Zr3Ge2AsSeBe2 (Pmmn)
functional: ML-r2SCAN
estimated band gap: 0.00 eV

Cr$_{5}$Bi$_{6}$P$_{16}$ (P-1)
functional: ML-r2SCAN
estimated band gap: 0.00 eV

SrMn$_{3}$HfRu$_{5}$ (P4/nmm)
functional: ML-r2SCAN
estimated band gap: 0.00 eV

K3NbO4 (P2/c)
functional: ML-r²SCAN+rVV10
estimated band gap: 4.30 eV

Hf$_{15}$NbB$_{16}$ (Im-3m)
functional: ML-r2SCAN
estimated band gap: 0.00 eV

Sr$_{2}$Ga$_{3}$Sn (Fmmm)
functional: ML-r2SCAN
estimated band gap: 0.00 eV

Tm2Zr3Ge5 (Ibam)
functional: ML-r²SCAN+rVV10
remark: 4f levels left out
estimated band gap: 0.00 eV

Ni9NdSi2 (I41/amd)
functional: ML-r2SCAN
remark: 4f levels left out
estimated band gap: 0.00 eV